Calculated results with some random noise added

Q: What does approximate HSE give for Ca on Hf's site next to Sr on Hf's site in monoclinic HfO2 (P21/c)?
A: The binding energy (EF = Ev + Eg/2, energy cost of separating the pair) is -0.84 eV.

Q: What does approximate HSE give for a Zn_i-N_O pair in ZnO?
A: The binding energy (N_O× + Zn_i•• -> (N_O-Zn_i)••, energy cost of separating the pair) is 0.97 eV.

Task: estimate the approximate HSE result for a Ti_Hf-La_Hf pair in ZrHfO4 (Pc, #7) (an ordered alloy).
Answer: binding energy (neutral pair from neutral constituents, energy cost of separating the pair) 0.33 eV

Task: estimate the approximate HSE result for Be on C's site next to P on C's site in C (Fd-3m).
Answer: binding energy (Be_C′′ + P_C• -> (Be_C-P_C)′, energy cost of separating the pair) 2.12 eV

Q: What does approximate HSE give for a Cu_i-C_O pair in sapphire (Al2O3) (remark: a level of C_O–Cu_i may be missing)?
A: The binding energy (C_O′ + Cu_i• -> (C_O-Cu_i)×, energy cost of separating the pair) is 2.16 eV.

Q: What does approximate HSE give for a Ge_Al-Ge_Al pair in AlN?
A: The binding energy (Ge_Al• + Ge_Al• -> (Ge_Al-Ge_Al)••, energy cost of separating the pair) is -0.73 eV.

Task: estimate the approximate HSE result for Al on Si's site next to a vacancy of C in 4H-SiC (P63mc).
Answer: binding energy (Al_Si′ + V_C′ -> (Al_Si-V_C)′′, energy cost of separating the pair) 0.47 eV

Q: What does approximate HSE give for a Li_Ga-F_N pair in GaN?
A: The binding energy (F_N•• + Li_Ga′ -> (F_N-Li_Ga)•, energy cost of separating the pair) is 1.98 eV.